Estimates, from a fitted model

ML-estimated volume modulus [GPa]:
CaMg$_2$W$_2$CCl$_{14}$ 19.8
Br$_6$IrNa$_2$ (#225) 16.4
VCu 154
CaHf$_2$ 58
Ca0.92Ni4Sb11.12Sn0.88 80
CCsPS 13.4
DyCl$_2$ (#225) 32.0
Hf$_3$AsPd$_8$ 168
YCo$_2$BiO$_6$ 154
Sr(NiSb3)4 81
CdS$_{0.1}$Se$_{0.9}$ 54
Er$_2$TlC 84
ON$_{0.98}$B$_{0.02}$ (#14) 8.7
Fe$_{0.9}$Cu$_{0.1}$ (#225) 143
HoTe3Ta7 (R-3c) 113
AlTe (aluminium monotelluride) 27.9